alpha-PbO2-type MgF$_2$, H in an interstitial position (H$_\text{i}$) / ML-r2SCAN with HSE06 band edges (remark: further charges may be stable) / trap level E$_t$ − E$_v$ (+/0): 6.8 eV
Ca$_2$LaZn$_2$W$_2$ (R$\bar{3}$m, #166) / ML-r2SCAN+rVV10 / elastic shear modulus: 18 GPa
Ra$_5$Nb$_4$O$_{15}$ (P$\bar{3}$m1, #164) / ML-r²SCAN / effective mass of holes: 4 mₑ
KMnAs (P4/nmm, #129) / ML-HSE06+D3 / electronic dielectric constant: 6.8
LaNi2Si (R-3m) / ML-r²SCAN / room-temperature resistivity: 18 uOhm cm
Ni$_2$In/AlGaAs$_2$(001) / ML-r2SCAN with HSE06 band edges (remark: this method failed a lab check) / barrier height Φ$_{Bn}$: 1.0 eV
TmAs (Fm-3m), neutral As vacancy, As-rich / ML-r²SCAN / ΔE$_f$: 3.8 eV
amorphous Nb91Si9 oxynitride with 41% N / ML-r2SCAN+rVV10 (remark: a learned potential made the glass) / energy of formation: -2.1 eV per atom
Os(0001) in contact with SrO-terminated SrTiO$_3$(001) (cubic perovskite type) / ML-r2SCAN+rVV10 with HSE06 band edges / barrier height Φ$_{Bn}$: 1.7 eV
glassy 41.8B$_2$O$_3$–29.8GeO$_2$–28.4HfO$_2$ (mol%) / ML-r2SCAN with HSE06's shift (remark: a learned potential made the glass; this method failed a lab check) / estimated optical band gap E$_g$ from the Tauc plot: 6.0 eV
Y$_2$Au/CdZnTe$_2$(110) / ML-r2SCAN with HSE06 band edges (remark: this method failed a lab check) / barrier height Φ$_{Bn}$: 0.2 eV
BaAl$_2$Si$_2$ (I4/mmm, #139) / ML-GGA-PBEsol / ΔE$_f$: -0.3 eV per atom